Task: estimate the ML-r2SCAN with HSE06's shift result for amorphous Ni80Hf20 oxide (remark: a learned potential made the glass; this method failed a lab check).
Answer: estimated Tauc bandgap E$_g$ 4.27 eV

Q: What does ML-r2SCAN with HSE06's shift give for Nb$_{0.8}$Si$_{0.2}$O$_x$N$_y$ glass (N/(N+O) = 0.1) (remark: a learned potential made the glass; this method failed a lab check)?
A: The estimated Tauc bandgap E$_g$ is 3.80 eV.